compound & space group & case & functional & remark & result \\
\hline
Na3MoSe3F3 & No. 146 & - & ML-r2SCAN & - & E 30.2 GPa \\
Dy2NiCoO6 & No. 148 & - & ML-r2SCAN+U & - & ab-plane hole mass 0.78 m₀ \\
Mn2HfTe6 & No. 12 & - & ML-r2SCAN+rVV10 & - & vibrational free energy at 200 K -14.9 meV/atom \\
Ca2Rh4GeP3 & No. 115 & - & ML-r2SCAN & - & minimum unscreened plasma energy over polarizations 2.31 eV \\
CdC4As2H4F2 & No. 2 & - & ML-r2SCAN+rVV10 and r2SCAN & - & mean polar LO phonon energy 26.2 meV \\
Ta2GeC & No. 194 & neutral germanium vacancy defect, in the germanium-rich limit & ML-r2SCAN & - & formation energy of the unrelaxed defect 1.81 eV \\
Ge2AsN4 & Fdd2 & - & ML-r2SCAN+U & - & stiffness coefficient c44 47.6 GPa \\
W4Mo4Cr & No. 216 & - & ML-r2SCAN & - & absorptive part ε2 of the interband dielectric function averaged from 800 to 2500 nm 38.7 \\
BaNiTiSe4 & No. 74 & - & ML-HSE06 & - & predicted direct band gap 0.63 eV \\
SnSeSBr2 & P-1 & - & ML-r2SCAN+rVV10 shifted to the HSE06 gap & - & Δn(λ → ∞) 0.233 \\
RbPt2S3 & No. 166 & chlorine incorporated on the sulfur sublattice & ML-HSE06 & further charges may be stable & transition level ε(+1/0) measured down from the CBM 1.01 eV \\
NaBi2IO6(100) surface & No. 14 & - & ML-r2SCAN & - & predicted surface electronic gap 2.96 eV \\
Sr2C2O5 & No. 55 & - & ML-r2SCAN+U & - & bulk modulus of elasticity 57 GPa \\
Ag3In2ScSe6 & No. 5 & - & ML-r2SCAN+rVV10 & - & mdh* 1.35 m₀ \\
Zn4ZrN4 & No. 2 & barium incorporated on the zirconium sublattice & ML-r2SCAN with HSE06 band edges & further charges may be stable & transition level ε(0/−1) measured down from the CBM 1.31 eV \\
Mg2TiSiN4 & No. 5 & - & ML-r2SCAN & - & stiffness coefficient c11 302 GPa \\